a-Ti0.9P0.1O2.05/SiGe by ML-r2SCAN with hybrid band edges (remark: a learned potential made the glass; this method failed a lab check) -> conduction band discontinuity ΔEc (positive if higher in the insulator) 0.60 eV
a-Pd0.7La0.3O1.59N0.18/4H-SiC by ML-r2SCAN with hybrid band edges (remark: a learned potential made the glass; this method failed a lab check) -> conduction band discontinuity ΔEc (positive if higher in the insulator) -0.41 eV